Machine-learning estimates, not calculations

ML-predicted r2SCAN+rVV10 run on P6422 TaSi2(10-10) on Fm-3m Rh(111) finished: work of separation W_sep = 4.82 J m⁻²
ML-predicted r2SCAN+rVV10 run on chalcopyrite CuBS2 (101) with a tetragonal Cu2CdSnS4 (001) overlayer finished: work of separation W_sep = 0.57 J m⁻²